Surrogate-model predictions

compound & case & theory & remark & transition level for +2/+1 relative to the VBM [eV] \\
\hline
α-quartz SiO2 & substitutional rhenium on the silicon sublattice next to a potassium atom at an interstitial site & ML-HSE06 & shallow levels aren't counted & 3.17 \\